Machine-learning estimates, not calculations

crystal  case  functional  result
monoclinic HfO2  substitutional N on the O sublattice beside a K_Hf substitution  ML-HSE06  pair binding energy at total charge 0 3.19 eV
4H-silicon carbide  vanadium substituting for carbon adjacent to a lithium interstitial  surrogate HSE06  binding energy (positive if they attract) (vanadium_C(-1) + Li_i(+1) → vanadium_C–Li_i(0)) 1.34 eV